Rough figures, taken from calculations and perturbed at random

With approximate HSE06, we obtain for Si on B's site next to a vacancy of N in h-BN (P63/mmc) a (2+/+) charge transition level above the VBM of 1.28 eV.
With approximate HSE06, we obtain for Fe on Ga's site next to Sn on Ga's site in wurtzite GaN (P63mc) a (+/0) charge transition level above the VBM of 2.34 eV.
Calculations on O on P's site next to a vacancy of In in zinc-blende InP (F-43m) with approximate HSE06 (remark: O_P–v_In can rearrange into a lower defect) yield a (−/2−) charge transition level above the VBM of 0.89 eV.
With approximate HSE06, we obtain for a boron atom occupying a silicon lattice site (B_Si) in 4H-SiC (remark: at or just beyond a band edge in HSE06) a (+/0) charge transition level above the VBM of -0.07 eV.
With approximate HSE06, we obtain for a boron–oxygen defect pair (B_Si–O_N) in beta-Si3N4 a (0/2−) charge transition level above the VBM of 5.63 eV.
Calculations on an aluminum–nitrogen defect pair (Al_Hf–N_O) in ordered Hf0.5Zr0.5O2 (Pc, monoclinic) (ordered alloy) with approximate HSE06 yield a (3+/+) charge transition level above the VBM of 1.83 eV.
With approximate HSE06, we obtain for a magnesium–nitrogen defect pair (Mg_Al–N_O) in theta-Al2O3 a (−/2−) charge transition level above the VBM of 3.66 eV.
With approximate HSE06, we obtain for Cl on S's site in 2H-WS2 (P63/mmc) (remark: at or just beyond a band edge in HSE06) a (0/−) charge transition level above the VBM of 1.36 eV.
With approximate HSE06, we obtain for a fluorine–vacancy defect pair (F_O–V_Ga) in beta-Ga2O3 a (+/0) charge transition level above the VBM of 0.94 eV.
With approximate HSE06, we obtain for In on Ga's site next to a vacancy of As in zinc-blende GaAs (F-43m) a (+/−) charge transition level above the VBM of 1.29 eV.
With approximate HSE06, we obtain for a carbon–vacancy defect pair (C_N–V_N) in wurtzite AlN (P63mc, hexagonal) a (+/0) charge transition level above the VBM of 2 eV.
With approximate HSE06, we obtain for Si on Hf's site next to Si on Hf's site in HfSiO4 (I41/amd) a (2+/+) charge transition level above the VBM of 1.07 eV.
Calculations on a scandium–scandium defect pair (Sc_Hf–Sc_Hf) in baddeleyite-type HfO2 with approximate HSE06 (remark: the host may rearrange around Sc_Hf–Sc_Hf(+2); the host may rearrange around Sc_Hf–Sc_Hf(+1)) yield a (2+/+) charge transition level above the VBM of -0.27 eV.
With approximate HSE06, we obtain for N on O's site in rutile GeO2 (P42/mnm) (remark: N_O(+5) can rearrange into a lower defect; N_O(+5) may not be converged; the host may rearrange around N_O(+4); the host may rearrange around N_O(+5)) a (5+/4+) charge transition level above the VBM of 0.55 eV.
Calculations on a calcium–hafnium defect pair (Ca_La–Hf_Al) in rhombohedral perovskite LaAlO3 with approximate HSE06 yield a (+/0) charge transition level above the VBM of 0.38 eV.
With approximate HSE06, we obtain for an arsenic–oxygen defect pair (As_C–O_C) in diamond (C) a (2+/+) charge transition level above the VBM of 0.22 eV.
With approximate HSE06, we obtain for a missing germanium atom (V_Ge) in zinc-blende Si0.5Ge0.5 (F-43m, cubic) (ordered alloy) (remark: v_Ge(+1) can rearrange into a lower defect; v_Ge(0) can rearrange into a lower defect; at or just beyond a band edge in HSE06) a (+/0) charge transition level above the VBM of -0.23 eV.
With approximate HSE06, we obtain for a chlorine–vacancy defect pair (Cl_Te–V_Te) in zinc-blende CdTe (remark: the host may rearrange around Cl_Te–v_Te(+1)) a (3+/+) charge transition level above the VBM of 1.41 eV.
With approximate HSE06, we obtain for a phosphorus–vacancy defect pair (P_Si–V_O) in α-quartz SiO2 (P3221, trigonal) a (0/−) charge transition level above the VBM of 6.12 eV.
With approximate HSE06, we obtain for interstitial H next to interstitial H in α-SnO (P4/nmm) a (2+/0) charge transition level above the VBM of 0.37 eV.
Calculations on a bismuth–nitrogen defect pair (Bi_Si–N_i) in diamond cubic Si (Fd-3m, cubic) with approximate HSE06 yield a (2+/+) charge transition level above the VBM of -0.29 eV.
Calculations on an aluminum–oxygen defect pair (Al_Ga–O_i) in InGaZnO4 (P2/m, monoclinic) (ordered alloy) with approximate HSE06 yield a (+/0) charge transition level above the VBM of 0.48 eV.
Calculations on an aluminum–aluminum defect pair (Al_Y–Al_Y) in C-type Y2O3 with approximate HSE06 (remark: the host may rearrange around Al_Y–Al_Y(+2)) yield a (2+/+) charge transition level above the VBM of 0.7 eV.
With approximate HSE06, we obtain for an aluminum–phosphorus defect pair (Al_Si–P_Si) in sinoite (Si2N2O) a (0/2−) charge transition level above the VBM of 5.08 eV.